Surrogate-model predictions

{"formula": "AuZn(111)/Ag5SbS4(010) junction", "xc": "ML-estimated r2SCAN+rVV10", "remark": "this method failed a lab check: work of separation", "work of separation [J/m^2]": 1.14}
{"formula": "NdSe2(100)/PrOCl(001) junction", "xc": "ML-estimated r2SCAN+rVV10", "work of separation [J/m^2]": 0.8}
{"formula": "P63/mmc Ru(0001) on Pnma LaGaO3(110)", "xc": "ML-estimated r2SCAN+rVV10", "remark": "this method failed a lab check: work of separation", "work of separation [J/m^2]": 1.4}
{"formula": "Hf2Te(001)/LiO(11-20) junction", "xc": "ML-estimated r2SCAN+rVV10", "remark": "this method failed a lab check: work of separation", "work of separation [J/m^2]": 2.13}